{"compound": "V2Nb2BaO11 (10-17)", "space_group": "R-3m", "method": "ML-r²SCAN", "E_vac − E_VBM [eV]": 7.64}
{"compound": "amorphous La49Sb7S44", "method": "ML-r²SCAN with HSE06's shift", "remark": "a learned potential made the glass; this method failed a lab check", "estimated optical band gap (Tauc) [eV]": 2.32}
{"compound": "platinum", "space_group": "P6/mmm", "system": "migration of the Pt vacancy, path: the easiest", "method": "ML-r²SCAN on a learned potential's paths", "diffusion barrier [eV]": 1.15}
{"compound": "Hf3Sb", "space_group": "Pm-3n", "system": "pair of Hf_Sb and Sb_Hf antisite defects, charge: 0", "method": "ML-r²SCAN", "energy required to interchange two atoms on nearby lattice sites [eV]": 1.54}
{"compound": "amorphous In85Hf10P5 oxide", "method": "ML-r²SCAN with HSE06's shift", "remark": "a learned potential made the glass; this method failed a lab check", "estimated optical band gap (Tauc) [eV]": 2.48}
{"compound": "Al7CuSr2 (001)", "space_group": "P-4m2", "method": "ML-RPBE", "RPBE E_ad(CO) [eV]": -0.87}
{"compound": "Au3Pt2Cu3Y8", "space_group": "P312", "method": "ML-DFT-LDA", "estimated electronic band gap [eV]": 0.00}
{"compound": "cubic LaMg3(111)/monoclinic AlNbO4(001) Schottky contact", "method": "ML-r²SCAN+rVV10 with HSE06 band edges", "remark": "this method failed a lab check", "barrier height Φ_Bn [eV]": 0.26}
{"compound": "trigonal HfTe2(0001)/orthorhombic Ca2SnO4(010) Schottky contact, coincidence cell 4", "method": "ML-r²SCAN+rVV10 with HSE06 band edges", "remark": "this method failed a lab check", "barrier height Φ_Bn [eV]": 2.40}
{"compound": "orthorhombic PtGeSe(010) on HfO2(010) [Pbca]", "method": "ML-r²SCAN+rVV10", "remark": "this method failed a lab check", "work of separation W_sep [J/m^2]": 0.81}
{"compound": "cubic Al(100)/hexagonal BaAgP(11-20) Schottky contact", "method": "ML-r²SCAN+rVV10 with HSE06 band edges", "remark": "this method failed a lab check", "barrier height Φ_Bn [eV]": 0.24}
{"compound": "hexagonal HfB2(10-11) on orthorhombic Ag2GeO3(011)", "method": "ML-r²SCAN+rVV10", "remark": "this method failed a lab check", "work of separation W_sep [J/m^2]": 2.89}
{"compound": "CuGa2Zn2Sc2", "space_group": "P-3m1", "method": "ML-r²SCAN", "E_form [eV/atom]": -0.47}
{"compound": "CoOCl (001)", "space_group": "Pmmn", "method": "ML-r²SCAN+rVV10", "E_vac − E_VBM [eV]": 7.14}
{"compound": "HgRb2GeSe4 (110)", "space_group": "I-42m", "method": "ML-r²SCAN", "E_vac − E_VBM [eV]": 3.45}
{"compound": "Os(0001)/ReO3(110) interface", "method": "ML-r²SCAN+rVV10", "remark": "this method failed a lab check", "work of separation W_sep [J/m^2]": 1.25}